At the ML-hybrid DFT (HSE06) level, Cu14ZnSi (Amm2, No. 38) shows a predicted band gap of 0.00 eV.
According to ML-DFT (r2SCAN), CaLa2O4 (Pnma) (remark: without LO-TO splitting) has a top optical phonon of 575 cm-1.
At the ML model of a dielectric-dependent hybrid+SOC level, β-Al1.5Ga0.5O3/β-Al0.5In0.25Ga1.25O3 on β-Al0.75Ga1.25O3(001) (remark: this method failed a lab check) shows a hole barrier from the first layer into the second of -0.39 eV.
According to ML-DFT (r2SCAN), Ca9La3Ag46(100) (Fm-3m, No. 225) has an adsorption energy of COOH by r2SCAN of -1.98 eV.
According to ML-RPBE, the (001) surface of CoIrAl2 (P4/mmm) has an adsorption energy of N by RPBE of -0.51 eV.
At the ML-DFT (r2SCAN) level, Li4Be3P6C6 (I-42d, No. 122) shows an electronic permittivity by r2SCAN of 7.01.
According to ML-DFT (r2SCAN), melt-quenched amorphous Co13Si69C15O3 (ρ = 2.610 g/cm³) (remark: a learned potential made the glass) has a static dielectric constant of 18.5.
According to ML-DFT (r2SCAN), amorphous Ca30Se70 (remark: a learned potential made the glass) has a static dielectric constant of 13.7.
According to ML-r2SCAN with HSE06 band edges, the Ga(Hf) defect in HfW2O8 (P2_13, No. 198) (remark: further charges may be stable) has a transition level above valence band (0/-1) of 1.64 eV.
According to ML-DFT (r2SCAN), the (310) surface of GaAl2As3 (Cmc21) has a surface energy of 0.74 J/m2.
According to ML-DFT (r2SCAN), amorphous Al39La38Si15Ta8 oxide (remark: a learned potential made the glass) has a predicted gap with tail states of 4.29 eV.
According to ML-HSE06+SOC, the In0.875Ga0.125P0.4375Sb0.5625–InGaSb (In content 31.25%) heterointerface, strained to GaSb (001) (remark: this method failed a lab check) has an electron barrier from the first layer into the second of 0.28 eV.
According to ML-r2SCAN+rVV10 with HSE06 band edges, the HfSiS/1L SnS2 junction (remark: this method failed a lab check) has an electron barrier of 0.25 eV.
At the ML-DFT (r2SCAN) level, Cs6K2BaTi2O9 (Imm2) shows a bulk modulus of 28.3 GPa.
At the ML-r2SCAN+U level, YBiWO6 (P-31c, No. 163) shows a predicted band gap of 2.00 eV.
According to ML-r2SCAN, quasi-harmonic to first order, TbRh6Ge4 (R-3m, No. 166) has a mean linear thermal expansion at 300 K by r2SCAN of 9.6 10⁻⁶/K.